According to ML-r2SCAN, a (011)-oriented orthorhombic lithium magnesium nitride surface has an ionisation energy of 3.2 eV.